Gd$_3$CuGeS$_7$ [P$\bar{1}$] | ML-HSE06 hybrid DFT | clamped-ion dielectric permittivity ε(∞) 6.57
LiPb(10$\bar{1}$1)/Si$_3$Ge(112) [diamond structure (110)] | ML-r²SCAN+rVV10 with HSE06 band edges (remark: this method failed a lab check) | Schottky barrier Φ$_n$ 0.47 eV
ScTa4FeCo2Cu2 [P-3m1] | ML-r2SCAN meta-GGA | unscreened plasma frequency 2.60 eV
Ag(111) on a BaAg$_2$(121) substrate | ML-r²SCAN+rVV10 (remark: this method failed a lab check) | work of separation W$_{sep}$ 1.58 J/m^2